CaTaSbO6 [P-31c, No. 163]
functional: ML-HSE06
estimated band gap E_g: 4.89 eV

TlAgMgCdS4 [I-4]
functional: ML-DD-r2SCANH with spin-orbit coupling
estimated band gap E_g: 1.87 eV